Compound  Symmetry  Case  Theory  Result
FeNaAs  #129  T = 300 K  ML-r2SCAN  κ$_{lat}$ without phonon-isotope scattering 5 W/m-K
Be2ThGeN4  I-42m  temperature: 300  ML-r2SCAN  r2SCAN-BTE orientationally averaged lattice thermal conductivity at 300 K in the isotopically pure limit 9 W/m-K
ordered Mg$_{0.5}$Cd$_{0.5}$Se  #6  T = 300 K  ML-r²SCAN+rVV10  κ$_{lat}$ without phonon-isotope scattering 5 W/m-K
BeGeN$_{2}$  #33  temperature: 300  ML-r2SCAN  r2SCAN-BTE orientationally averaged lattice thermal conductivity at 300 K in the isotopically pure limit 80 W/m-K